| compound | symmetry | case | functional | remark | result |
|---|---|---|---|---|---|
| tetragonal ordered InAs0.5P0.5 | P-4m2 | sulfur substituting for arsenic | ML-HSE06 | further charges may be stable | (0/+) thermodynamic transition level above the valence band edge 0.9 eV |
| orthorhombic KCu2Br2Cl | Cmcm | - | ML-r²SCAN+rVV10 | - | effective mass of holes 4 m₀ |
| rhombohedral MgPtO3 | R3c | magnesium vacancy (Va_{Mg}) diffusion, ion charge: 2, path: the easiest | ML-r²SCAN on a learned potential's paths | - | diffusion barrier 2.7 eV |
| single-layer ZrS2 supported on ZrSiTe | - | - | ML-r²SCAN+rVV10 with HSE06 band edges | this method failed a lab check | n-SBH 0.3 eV |
| La2O3 | Ia-3 | Cl on O's site, in the growth that favours it most | ML-r²SCAN with HSE06 band edges | further charges may be stable | midgap formation energy -0.1 eV |
| Ti3Pt5 on β-Ga2O3(-201) | - | - | ML-r²SCAN | - | interfacial energy -0.3 J/m2 |
| monoclinic KInAgF6 | C2/m | - | ML-HSE06 | - | estimated E_gap 2.9 eV |
| rhombohedral CuCeS2 | R3m | (11-20) surface, from the bulk band edges | ML-r²SCAN | - | ionization potential (IP) 3.8 eV |
| amorphous Hf46Al36Zr18 oxynitride with 41% N | - | - | ML-r²SCAN with HSE06's shift | a learned potential made the glass; this method failed a lab check | estimated E_Tauc 3.6 eV |
| La3BiO6 | P21/m | - | ML-HSE06 | - | high-frequency dielectric constant ε_∞ 4.3 |
| Tl2Pt(CP)4 | P21/c | - | ML-r²SCAN | - | m_e* 0.5 m₀ |
| amorphous Si84Bi16 oxynitride with 50% N | - | - | ML-r²SCAN with HSE06's shift | a learned potential made the glass; this method failed a lab check | estimated E_Tauc 3.8 eV |
| monoclinic Zr2Ni2Cu5 | C2/m | - | ML-r²SCAN, quasi-harmonic to first order | - | r²SCAN orientation-averaged coefficient of linear thermal expansion at 300 K 12 ppm/K |
| melt-quenched amorphous Ti0.79Nb0.21O2.105 | - | - | ML-r²SCAN+rVV10 | a learned potential made the glass | modulus of elasticity 111 GPa |
| rhombohedral cadmium metagermanate (CdGeO3) | R-3 | sodium interstitial | an ML model of the study of a defect (r²SCAN, against HSE06's band edges) | further charges may be stable | defect formation enthalpy at mid-gap E_F under the growth conditions most favourable to the defect 0.6 eV |
| melt-quenched amorphous Nb0.68Y0.32O2.18 | - | - | ML-r²SCAN with HSE06's shift | a learned potential made the glass; this method failed a lab check | estimated E_Tauc 4.4 eV |
| monoclinic Sm2Ti2O5S2 | C2/m | - | ML-r²SCAN | - | m_e* 1.2 m₀ |
| AgCuRhCl6 | C2/c | - | ML-r²SCAN+U | - | estimated E_gap 0.4 eV |
| melt-quenched amorphous Al0.72Si0.17Y0.11O1.585 | - | - | an ML model of a learned potential | - | density 3.1 g/cm^3 |
| orthorhombic Sr2BiInS5 | Cmc21 | - | ML-r²SCAN+rVV10 | - | mean κ_lat at 300 K with no phonon–isotope scattering (r2SCAN phonon BTE) 1.5 W/mK |
| Rh (111) in contact with BaO-ended BaSnO3 (001) | - | - | ML-r²SCAN+rVV10 with HSE06 band edges | - | n-SBH 0.1 eV |
| β-Al1.25Ga0.75O3/β-Al1.5Ga0.5O3 on β-Al1.25In0.5Ga0.25O3(−201) | - | - | an ML model of a dielectric-dependent hybrid + spin-orbit coupling | this method failed a lab check | conduction band offset (β-Al1.5Ga0.5O3 relative to β-Al1.25Ga0.75O3) 0.2 eV |
| HoS (100) (Fm-3m) deposited on Ba5Nb4O15 (0001) (P-3m1) | - | - | ML-r²SCAN+rVV10 | this method failed a lab check | work of separation per unit area 1.3 J/m2 |
| Na2WSe2O10 | C2/m | - | ML-r²SCAN | - | effective mass of holes 7 m₀ |